Estimates, from a fitted model

For each compound: ML-estimated temperature of fusion [K]; ML-estimated thermal conductivity κ [W/(cm K)]
Y5B6Pt4 1900 0.16
Gd5Sn3 2000 0.017
LuGa 1600 0.13
PdTa2S4Se2 1400 0.08
Rb2InAgF6 1000 0.013
BaMg 910 0.16
Nd26Sb9Ir8 1500 0.017
Ag6WGeSe8 980 0.0034